ML estimates for possibly hypothetical materials (not first-principles results):

Compound; Symmetry; System; Functional; Remark; E_form at the VBM (q = 0) [eV]
Al2As3In; No. 9; substitutional carbon impurity at the arsenic site, growth conditions most conducive to defect formation; ML-r2SCAN+rVV10 with HSE06 band edges; further charges may be stable; 2.4